Machine-learning estimates (not calculations).

ML-r2SCAN with HSE06 band edges run on Sr6CaHf(BO3)6 [R-3], Ni on Ca's site (remark: further charges may be stable) finished: transition level ε(1+/0) measured from the VBM = 1.0 eV
ML-HSE06 hybrid DFT run on CN [P63/mmc, hexagonal], B_{N} defect (remark: further charges may be stable) finished: transition level ε(1+/0) measured from the VBM = 0.5 eV
ML-r2SCAN+rVV10 with HSE06 band edges run on MgZnS2 [P-4m2, tetragonal], Zn_{S} defect (remark: further charges may be stable) finished: transition level ε(1+/0) measured from the VBM = 2.4 eV
ML-HSE06 hybrid DFT run on Cs3KRu2O8 [P-3m1, trigonal], K_{Cs} defect (remark: further charges may be stable) finished: transition level ε(1+/0) measured from the VBM = 0.5 eV
ML-HSE06 hybrid DFT run on YAgSe2 [P212121, orthorhombic], Zr_{Y} defect (remark: further charges may be stable) finished: transition level ε(1+/0) measured from the VBM = 1.4 eV
ML-r2SCAN with HSE06 band edges run on MgSe [Fm-3m, cubic], Ni_{Mg} defect (remark: further charges may be stable) finished: transition level ε(1+/0) measured from the VBM = 0.2 eV
ML-r2SCAN+rVV10 with HSE06 band edges run on Ba3Al2As4 [C2/c], interstitial Al (remark: further charges may be stable) finished: transition level ε(1+/0) measured from the VBM = 1.3 eV
ML-r2SCAN with HSE06 band edges run on Ba2Li9GeP5 [P63/mmc, hexagonal], P_{i} defect (remark: further charges may be stable) finished: transition level ε(1+/0) measured from the VBM = 0.5 eV
ML-HSE06 hybrid DFT run on rhombohedral ErOF, Cl_{O} defect (remark: further charges may be stable; 4f levels left out) finished: transition level ε(1+/0) measured from the VBM = 5.8 eV
ML-DD-RSH-CAM run on half-Heusler YPtSb, Te_{Sb} defect (remark: further charges may be stable) finished: transition level ε(1+/0) measured from the VBM = 0.7 eV
ML-r2SCAN with HSE06 band edges run on Ba2YNbO6 [Fm-3m, cubic], Y_{Ba} defect (remark: further charges may be stable) finished: transition level ε(1+/0) measured from the VBM = 4.1 eV
ML-r2SCAN+rVV10 with HSE06 band edges run on CsYS2 [R-3m, rhombohedral], Cs_{i} defect (remark: further charges may be stable) finished: transition level ε(1+/0) measured from the VBM = 3.0 eV
ML-DD-RSH-CAM run on Al2GeSe [I-42d], Cr on Al's site (remark: further charges may be stable) finished: transition level ε(1+/0) measured from the VBM = 0.2 eV
ML-DD-RSH-CAM run on hexagonal GdCl3, Li_{i} defect (remark: further charges may be stable) finished: transition level ε(1+/0) measured from the VBM = 6.1 eV
ML-r2SCAN with HSE06 band edges run on HfSi3O8 [P3221, trigonal], O_{i} defect (remark: further charges may be stable) finished: transition level ε(1+/0) measured from the VBM = 1.2 eV
ML-DD-RSH-CAM run on AgAlO2 [R-3m, rhombohedral], Si_{Al} defect (remark: further charges may be stable) finished: transition level ε(1+/0) measured from the VBM = 3.4 eV
ML-r2SCAN+rVV10 with HSE06 band edges run on CdZn4Te4S [Imm2, orthorhombic], Al_{Zn} defect (remark: further charges may be stable) finished: transition level ε(1+/0) measured from the VBM = 2.0 eV
ML-HSE06 hybrid DFT run on Lu3Pt3Sb4 [I-43d, cubic], Pt_{i} defect (remark: further charges may be stable) finished: transition level ε(1+/0) measured from the VBM = 0.4 eV
ML-r2SCAN with HSE06 band edges run on LiBeAs [P21/c], O on As's site (remark: further charges may be stable) finished: transition level ε(1+/0) measured from the VBM = 1.3 eV
ML-r2SCAN with HSE06 band edges run on pyrite-type SiN2, Ru_{N} defect (remark: further charges may be stable) finished: transition level ε(1+/0) measured from the VBM = 2.1 eV
ML-HSE06 hybrid DFT run on SrSc2(SO3)4 [P-1], O vacancy (remark: further charges may be stable) finished: transition level ε(1+/0) measured from the VBM = 2.4 eV
ML-DD-RSH-CAM run on BaMgGe [Pnma, orthorhombic], Mg_{i} defect (remark: further charges may be stable) finished: transition level ε(1+/0) measured from the VBM = 0.2 eV
ML-DD-RSH-CAM run on Ba2CaPdO5 [Cmc21], Er replacing Pd (remark: further charges may be stable; 4f levels left out) finished: transition level ε(1+/0) measured from the VBM = 0.7 eV
ML-HSE06 hybrid DFT run on MgHgS2 [P-4m2], Sc on Mg's site (remark: further charges may be stable) finished: transition level ε(1+/0) measured from the VBM = 2.1 eV
ML-r2SCAN with HSE06 band edges run on BaY2Si2O7F2 [P-1], Cl on O's site (remark: further charges may be stable) finished: transition level ε(1+/0) measured from the VBM = 5.2 eV
ML-r2SCAN with HSE06 band edges run on CeO2 [Fm-3m, cubic], F_{O} defect (remark: further charges may be stable) finished: transition level ε(1+/0) measured from the VBM = 3.1 eV
ML-r2SCAN with HSE06 band edges run on corundum-type Mg4Nb2O9, Dy_{Mg} defect (remark: further charges may be stable; 4f levels left out) finished: transition level ε(1+/0) measured from the VBM = 4.4 eV
ML-r2SCAN with HSE06 band edges run on PdS [P42/m, tetragonal], Br_{S} defect (remark: further charges may be stable) finished: transition level ε(1+/0) measured from the VBM = 0.8 eV
ML-HSE06 hybrid DFT run on YWN3 [R3c, rhombohedral], H_{i} defect (remark: further charges may be stable) finished: transition level ε(1+/0) measured from the VBM = 2.4 eV
ML-HSE06 hybrid DFT run on LaCuHf2N4 [Cmcm, orthorhombic], Nb_{Hf} defect (remark: further charges may be stable) finished: transition level ε(1+/0) measured from the VBM = 0.9 eV
ML-r2SCAN with HSE06 band edges run on perovskite GdCoO3, F_{O} defect (remark: further charges may be stable) finished: transition level ε(1+/0) measured from the VBM = 2.2 eV
ML-r2SCAN+rVV10 with HSE06 band edges run on Ga2Te5 [I4/m, tetragonal], Br_{Te} defect (remark: further charges may be stable) finished: transition level ε(1+/0) measured from the VBM = 1.3 eV